Neural-network predictions for known or invented materials (not simulated directly).

At the ML-r²SCAN+U+rVV10 level, BaCu2V2O8 in P-1 shows a formation energy per atom of -2.1 eV atom⁻¹.

According to ML-r2SCAN, the (111) face of RhPt3Sb8 in P2/m has a γ_surf of 1.0 J/m^2.

At the ML-r2SCAN level, Ta5Nb6Re10Mo in Pmmm shows a formation energy per atom of -0.4 eV atom⁻¹.

According to ML-r2SCAN, Ir3Ru on amorphous Al2O3 with 7 O/nm² between them (remark: a learned potential made the glass) has an unrelaxed work of separation of 1.5 J/m^2.

According to ML-r2SCAN, the (110) face of TiFe2Si2 in I4/mmm has an E_vac − E_F of 4.5 eV.

At the ML-r²SCAN with HSE06 band edges level, PdZn on 4H-SiC(0001) (remark: this method failed a lab check) shows a barrier height Φ_Bn of 1.7 eV.

At the ML-r2SCAN level, La4Nb3Hf2N5 in R-3m shows an incompressibility of 133 GPa.

According to ML-r²SCAN+rVV10, MgCl2 (0001) covered by LaH2 (110) (remark: this method failed a lab check) has a work of separation of 0.3 J/m^2.

At the ML-r2SCAN level, Ca3N in R3m shows an estimated band gap of 0.0 eV.

At the ML-HSE06 level, Si on V's site in NiV2O6 in C2/m (remark: further charges may be stable) shows a (−/0) level relative to the valence band maximum of 1.5 eV.

At the ML-r²SCAN with HSE06 band edges level, TiIr on GaAs(110) (remark: this method failed a lab check) shows a barrier height Φ_Bn of 0.5 eV.

At the ML-r2SCAN level, a Hf2Ga3/Si (110) Schottky contact, with segregated Al shows an interface energy E_int of 0.8 J/m^2.

According to ML-r²SCAN+rVV10 with HSE06 band edges, B-type pentoxide-type Nb2O5 (111) with an Ir (001) overlayer has a barrier height Φ_Bn of 0.9 eV.

According to ML-r2SCAN, the (20-1) face of NdRuSi2 in P2_1/m has an E_vac − E_F of 3.3 eV.

According to an ML model of a dielectric-dependent hybrid + spin-orbit coupling, β-Al0.25In0.25Ga1.5O3/β-Al0.75In0.5Ga0.75O3 on β-Al0.5Ga1.5O3(001) (remark: this method failed a lab check) has a VBM of β-Al0.25In0.25Ga1.5O3 relative to β-Al0.75In0.5Ga0.75O3 of -0.1 eV.

At the ML-r2SCAN level, Fe3Pt2Au in P4/mmm shows an intraband plasma frequency of 6.2 eV.